Approximate values from a learned model (not calculations).

According to ML-HSE06 with spin–orbit coupling, the In0.1875Ga0.8125As0.5625P0.4375/In0.125Ga0.875As0.6875Sb0.3125 heterojunction, coherently strained to (001)-oriented Al0.625Ga0.375As (remark: this method failed a lab check) has an electron barrier from the first layer into the second of -0.09 eV. At the ML-HSE06 with spin–orbit coupling level, the Al0.6875Ga0.3125As0.75P0.25/In0.5625Al0.4375P heterojunction, coherently strained to (001)-oriented GaSb (remark: this method failed a lab check) shows an electron barrier from the first layer into the second of 0.15 eV. At the ML-HSE06 with spin–orbit coupling level, the InAs0.1875P0.8125/In0.625Al0.0625Ga0.3125As0.75Sb0.25 heterojunction, coherently strained to (001)-oriented In0.75Al0.25As (remark: this method failed a lab check) shows an electron barrier from the first layer into the second of -0.17 eV. At the ML-HSE06 with spin–orbit coupling level, In0.25Al0.75N/Al0.625Ga0.375N on InN(0001) (remark: this method failed a lab check) shows an electron barrier from the first layer into the second of 0.29 eV. At the ML-HSE06 with spin–orbit coupling level, the InAs0.75P0.25/ZnTe heterojunction, coherently strained to (001)-oriented InP (remark: this method failed a lab check) shows an electron barrier from the first layer into the second of 1.44 eV. According to ML-HSE06 with spin–orbit coupling, the GaAs0.375P0.625/In0.3125Al0.6875As0.1875P0.8125 heterojunction, coherently strained to (001)-oriented GaAs (remark: this method failed a lab check) has an electron barrier from the first layer into the second of -0.17 eV. According to ML-HSE06 with spin–orbit coupling, In0.8125Al0.1875As/In0.5Ga0.5As on InP(001) (remark: this method failed a lab check) has an electron barrier from the first layer into the second of -0.08 eV. At the ML-HSE06 with spin–orbit coupling level, the AlAs0.9375Sb0.0625/In0.625Al0.375P heterojunction, coherently strained to (001)-oriented GaAs (remark: this method failed a lab check) shows an electron barrier from the first layer into the second of 0.17 eV.